Surrogate-model predictions for real and hypothetical materials (not simulated directly):

crystal	theory	remark	Young's modulus [GPa]
amorphous phosphorus gallium zinc oxide (Ga/(P+Ga+Zn) = 0.25, Zn/(P+Ga+Zn) = 0.24)	ML-r2SCAN+rVV10	a learned potential made the glass	60